Compound & Space group & System & Functional & Remark & Result \\
\hline
CaEuCuO3Cl & P4/nmm & - & ML-r²SCAN & without LO-TO splitting & highest zone-center phonon 607 cm-1 \\
Cr₂B & Fd3̄m & chromium vacancy diffusion, path: the easiest & ML-r2SCAN on a learned potential's paths & - & migration barrier 2.17 eV \\
cubic TiTc(110)/trigonal SiO₂(101̄0) junction & - & - & ML-r2SCAN+rVV10 & this method failed a lab check & work of separation 3.26 J/m² \\
Y3RhGe2 & P-3m1 & - & ML-r²SCAN & - & estimated band gap 0.00 eV \\
In0.3125Ga0.6875As0.75Sb0.25/Zn0.5Mg0.5Se0.8125Te0.1875 on InP(001) & - & - & ML-HSE06+SOC & this method failed a lab check & electron barrier from the first layer into the second 0.69 eV \\
Ga₂GeTe & I4̄2d & (211) surface plane & ML-r2SCAN+rVV10 & - & surface energy 0.79 J/m2 \\
Ho10HfIr6Au5 & Pmn21 & - & ML-r²SCAN & - & shear modulus 36.2 GPa \\
CdZnSeO & R3m & - & ML-HSE06 & - & electronic permittivity 5.65 \\